Machine-learning estimates for real and hypothetical materials.

Within ML-r2SCAN, Li4CoSn [Immm] is found to have a magnetic polarization J of 0.000 T. Within ML-r2SCAN+U, Sr₄CrNb₃Au₁₂ [Im3̄m] is found to have a magnetic polarization J of 0.061 T.